{"formula": "Gd3InO6", "sg": "R-3", "case": "(31-42) surface", "xc": "ML-r2SCAN+U", "valence band maximum below the vacuum level [eV]": 4.79}
{"formula": "CsKHgO2", "sg": "P-4m2", "case": "(001) surface", "xc": "ML-DFT (r2SCAN)", "valence band maximum below the vacuum level [eV]": 2.75}
{"formula": "HgTa2O6 (201) surface", "sg": "C2/m", "xc": "ML-r2SCAN+rVV10", "valence band maximum below the vacuum level [eV]": 7.64}
{"formula": "SiBAs (010) surface", "sg": "Imm2", "xc": "ML-r2SCAN+rVV10", "valence band maximum below the vacuum level [eV]": 4.97}
{"formula": "LiAlCl6 (01-1) surface", "sg": "R-3", "xc": "ML-r2SCAN+U", "valence band maximum below the vacuum level [eV]": 7.94}
{"formula": "InAl4As5 (120) surface", "sg": "I-4", "xc": "ML-DFT (r2SCAN)", "valence band maximum below the vacuum level [eV]": 5.52}
{"formula": "Cu2TcI6 (11-1) surface", "sg": "P21/c", "xc": "ML-r2SCAN+rVV10", "valence band maximum below the vacuum level [eV]": 5.74}
{"formula": "Sc2SnS5", "sg": "Cmc21", "case": "(310) surface", "xc": "ML-DFT (r2SCAN)", "valence band maximum below the vacuum level [eV]": 6.33}